Surrogate-model predictions

monoclinic ZrO2, defect pair of substitutional lithium on the zirconium site and a vacant zirconium site | ML-predicted DFT-HSE06 (remark: shallow levels aren't counted) | (5-/3-) thermodynamic transition level above the valence band edge: 2.43 eV
diamond cubic Si [Fd-3m], interstitial Cu next to interstitial Ni | estimated DFT-HSE06 (remark: shallow levels aren't counted) | (0/+) thermodynamic transition level above the valence band edge: 0.97 eV
α-quartz SiO2, defect pair of a vacant silicon site and an interstitial beryllium atom | surrogate DFT-HSE06 (remark: shallow levels aren't counted) | (+/2+) thermodynamic transition level above the valence band edge: 0.71 eV
β-Si3N4, defect pair of substitutional arsenic on the silicon site and an interstitial sodium atom | ML-predicted DFT-HSE06 (remark: shallow levels aren't counted) | (4-/2-) thermodynamic transition level above the valence band edge: 5.78 eV
wurtzite AlN, defect pair of substitutional tin on the aluminum site and a vacant aluminum site | ML-predicted DFT-HSE06 (remark: shallow levels aren't counted) | (2-/-) thermodynamic transition level above the valence band edge: 2.4 eV
beta-Ga2O3 [C2/m, monoclinic], defect pair of substitutional calcium on the gallium site and an interstitial manganese atom | surrogate DFT-HSE06 (remark: shallow levels aren't counted) | (0/+) thermodynamic transition level above the valence band edge: 3.05 eV
diamond (C), defect pair of phosphorus at a substitutional site and an interstitial copper atom | ML-predicted DFT-HSE06 (remark: shallow levels aren't counted) | (0/+) thermodynamic transition level above the valence band edge: 2.77 eV
zincblende SiGe, defect pair of substitutional silver on the silicon site and substitutional bismuth on the germanium site, an ordered alloy | estimated DFT-HSE06 (remark: shallow levels aren't counted) | (-/0) thermodynamic transition level above the valence band edge: 0.52 eV
monoclinic HfO2, defect pair of substitutional aluminum on the hafnium site and substitutional strontium on the hafnium site | surrogate DFT-HSE06 (remark: shallow levels aren't counted) | (-/0) thermodynamic transition level above the valence band edge: 0.8 eV
wurtzite GaN, defect pair of substitutional germanium on the gallium site and substitutional phosphorus on the gallium site | surrogate DFT-HSE06 (remark: shallow levels aren't counted) | (+/3+) thermodynamic transition level above the valence band edge: 2.41 eV
HfZrO4 [Pc], Fe on Hf's site next to Ga on Zr's site, an ordered alloy | ML-estimated DFT-HSE06 (remark: shallow levels aren't counted) | (-/0) thermodynamic transition level above the valence band edge: 1.11 eV
sphalerite ZnSe, defect pair of substitutional silver on the zinc site and substitutional fluorine on the selenium site | ML-predicted DFT-HSE06 (remark: shallow levels aren't counted) | (0/+) thermodynamic transition level above the valence band edge: 0.09 eV
InGaZnO4 [P2/m, monoclinic], defect pair of substitutional hafnium on the gallium site and a native gallium interstitial, an ordered alloy | surrogate DFT-HSE06 (remark: shallow levels aren't counted) | (2+/4+) thermodynamic transition level above the valence band edge: 2.14 eV
HfSiO4 [I41/amd], Al on Hf's site next to As on O's site | ML-predicted DFT-HSE06 (remark: shallow levels aren't counted) | (2+/4+) thermodynamic transition level above the valence band edge: 1.5 eV
3C-SiC [F-43m], Al on C's site next to interstitial Co | ML-DFT-HSE06 (remark: shallow levels aren't counted) | (+/2+) thermodynamic transition level above the valence band edge: 0.58 eV
2H-WSe2, defect pair of substitutional sodium on the tungsten site and an interstitial oxygen atom | surrogate DFT-HSE06 (remark: shallow levels aren't counted) | (0/+) thermodynamic transition level above the valence band edge: 0.14 eV
sinoite (Si2N2O), defect pair of substitutional arsenic on the nitrogen site and substitutional fluorine on the nitrogen site | ML-DFT-HSE06 (remark: shallow levels aren't counted) | (2+/3+) thermodynamic transition level above the valence band edge: 0.08 eV
zincblende InP [F-43m, cubic], defect pair of antisite phosphorus on the indium sublattice and substitutional zirconium on the indium site | surrogate DFT-HSE06 (remark: shallow levels aren't counted) | (+/3+) thermodynamic transition level above the valence band edge: 0.62 eV
theta-Al2O3 [C2/m], P on Al's site next to Sn on Al's site | ML-estimated DFT-HSE06 (remark: shallow levels aren't counted) | (-/+) thermodynamic transition level above the valence band edge: 4.98 eV
cubic CaF2, defect pair of substitutional sulfur on the fluorine site and substitutional silicon on the fluorine site | ML-DFT-HSE06 (remark: shallow levels aren't counted) | (2+/4+) thermodynamic transition level above the valence band edge: 4.1 eV
2H-MoS2 [P63/mmc], Al on Mo's site next to As on S's site | estimated DFT-HSE06 (remark: shallow levels aren't counted) | (2-/-) thermodynamic transition level above the valence band edge: 0.78 eV
zinc-blende GaP [F-43m], Li on Ga's site next to S on P's site | ML-estimated DFT-HSE06 (remark: shallow levels aren't counted) | (-/0) thermodynamic transition level above the valence band edge: 0.21 eV
CuAu-I ordered InGaAs2 [P-4m2], vacancy of In next to interstitial Mn, an ordered alloy | surrogate DFT-HSE06 (remark: shallow levels aren't counted) | (-/0) thermodynamic transition level above the valence band edge: 0.49 eV
ZrSiO4 [I41/amd, tetragonal], defect pair of substitutional gallium on the oxygen site and substitutional magnesium on the silicon site | ML-predicted DFT-HSE06 (remark: shallow levels aren't counted) | (3-/2-) thermodynamic transition level above the valence band edge: 4.97 eV